Task: estimate the ML-r²SCAN+rVV10 with HSE06 band edges result for the single-layer WSe$_{2}$/NbSe$_{2}$ interface (remark: this method failed a lab check).
Answer: electron barrier 1.8 eV

Q: What does ML-r²SCAN+U and HSE06 give for Mn$_{4}$FeH$_{2}$Si$_{4}$Cu$_{2}$O$_{18}$ (No. 2)?
A: The electronic permittivity is 3.4.

Task: estimate the ML-hybrid DFT (HSE06) result for the (1$\bar{1}$4) facet of magnesium scandium tungsten oxide (Mg$_{2}$ScWO$_{6}$) (No. 1) (from the bulk band edges).
Answer: ionization energy 4.8 eV

Task: estimate the ML-RPBE result for the (210) facet of tantalum nickel arsenide (TaNiAs) (No. 62).
Answer: adsorption energy of Cl by RPBE -1.5 eV

Q: What does ML-r²SCAN+U give for Nd4V5Si4O22 (P-1)?
A: The hole mass is 6 m_e.

Task: estimate the ML-r²SCAN+rVV10 with HSE06 band edges result for the single-layer WSSe (Se side down)/ZrSiS interface (remark: this method failed a lab check).
Answer: electron barrier 1.6 eV

Task: estimate the ML-r²SCAN+rVV10 result for a neutral Sr vacancy in Tb2AgSr (P4/mmm) (Sr-rich).
Answer: defect formation energy 1.4 eV

Task: estimate the ML-r²SCAN+U result for barium nickel fluoride (Ba$_{2}$Ni$_{3}$F$_{10}$) (No. 12).
Answer: mean electron mass 18 m_e